In BZr₂ (I4/mcm, #140) the ML-estimated bulk modulus B is 130 GPa at room temperature.
In O₄PRh the ML-estimated bulk modulus B is 63 GPa at room temperature.
In GeSi₃Te₄ the ML-estimated bulk modulus B is 30 GPa at room temperature.